{"formula": "Fe-Ti-In compound Fe3Ti3In2", "sg": "Pmmm", "xc": "ML-r²SCAN", "density of states at the Fermi level [per eV per atom]": 0.68}
{"formula": "PdSn3/AlSb(001)", "xc": "ML-r2SCAN with HSE06 band edges", "remark": "this method failed a lab check", "EF − Ev at the interface [eV]": 0.58}
{"formula": "potassium antimonide KSb", "sg": "Pnma", "xc": "ML-r2SCAN+rVV10", "transverse contraction ratio": 0.280}
{"formula": "KBa16Cu15O24", "sg": "Cm", "case": "(20-1) surface", "xc": "ML-r²SCAN", "predicted electronic band gap of the surface [eV]": 1.46}
{"formula": "La4CoMgBi", "sg": "Cmcm", "xc": "ML-r²SCAN", "E_form (SOC) [eV atom⁻¹]": -0.37}
{"formula": "Co9Ni3Te8Se4", "sg": "Pmn2_1", "xc": "ML-r2SCAN+rVV10", "ferromagnetic stabilization energy relative to the lowest competing magnetic order [meV per magnetic atom]": -39}
{"formula": "Mn-Ca-Zn-Ga compound MnCaZnGa2", "sg": "I-4m2", "xc": "ML-r²SCAN", "ε″ (interband, 0.75 eV)": 29.0}
{"formula": "Eu2Ir2O7", "sg": "Fd-3m", "xc": "ML-r²SCAN", "zero-point energy [meV/atom]": 61.7}
{"formula": "BaCaMgH6", "sg": "Pnma", "xc": "ML-r²SCAN", "ρ [g/cm^3]": 2.95}
{"formula": "Y(0001) on WB(112) (α-MoB type)", "xc": "ML-r2SCAN+rVV10", "film–substrate separation [angstrom]": 2.04}
{"formula": "Ru-Pt-Zn compound Ru2PtZn9", "sg": "P4/mmm", "xc": "ML-r²SCAN", "elastic stiffness C11 [GPa]": 189}
{"formula": "Fm-3m Al(111) on Pm-3m MgAg(110), fit 3", "xc": "ML-r2SCAN+rVV10", "work function of the film minus that of the substrate [eV]": -0.04}